Surrogate-model predictions

formula, space group, system, theory, result
2H-MoS2, P63/mmc, Ge in place of one Mo atom paired with the Mo vacancy, ML-HSE06, binding energy with the Fermi level at the conduction band's bottom -0.5 eV
aluminium arsenide, -, "diffusion of interstitial vanadium, charge state +3", estimated DFT (r2SCAN), migration barrier 1.45 eV